Neural-network predictions for known or invented materials (not simulated directly).

At the ML-r2SCAN level, glassy Si₀.₉₃Na₀.₀₇O₁.₈₉₅ (remark: a learned potential made the glass) shows a static relative permittivity of 4.22.

According to ML-r2SCAN, a Hf₂Na₂O₅(001) slab (#52) has an ionization energy of 5.50 eV.

At the ML-r2SCAN level, N₅ScW₂ (#15) shows a predicted VBM–CBM gap of 1.15 eV.

According to ML-r2SCAN with HSE06 band edges, Mg2La on SiGe(110) (remark: this method failed a lab check) has an n-type Schottky barrier of 0.63 eV.

According to ML-r2SCAN, Be₃P₄Sb₂ (#14) has an electronic dielectric permittivity εel (r2SCAN meta-GGA) of 11.8.

At the ML-r2SCAN level, an AlMgPdPt(110) slab (#216) shows a surface energy γ of 1.26 J/m².

According to ML-r2SCAN, amorphous Al46Y29Si25 oxynitride with 23% N (remark: a learned potential made the glass) has a predicted bandgap energy with band tails included of 3.48 eV.

At the ML-r2SCAN level, Cl dissolved in Co at 650 K shows a free energy of solute segregation to grain boundaries of -1.24 eV.

At the ML-r2SCAN level, Rh₂ScSi₃ (#139) shows a bulk modulus of 161 GPa.

According to ML-r2SCAN, a Fe₂NiW(103) slab (#123) has a work function Φ of 4.65 eV.

According to ML-r2SCAN, a neutral Se vacancy in Mg2SeS (P63/mmc) (Se-rich) has an E_form of 4.50 eV.

According to ML-r2SCAN, a Co₅P₃Sb₄(110) slab (#215) has a hydrogen adsorption energy calculated with the r²SCAN functional of -0.42 eV.